formula, space group, theory, electron effective mass me* along the c direction [mₑ]
Ba3AsP, P4_2/n, ML-r2SCAN+rVV10, 0.33
Mg3Li2Ge2, R3m, ML-r2SCAN meta-GGA, 0.41